Estimated by a model fitted to DFT

| Crystal | Method | Work of separation [J/m²] |
|---|---|---|
| F-43m ScNiSb(110) on F-43m SiC(110) | ML-estimated r2SCAN+rVV10 | 2.7 |
| ZnGa2S4(100)/K3AuO(100) stack | ML-estimated r2SCAN+rVV10 | 1.1 |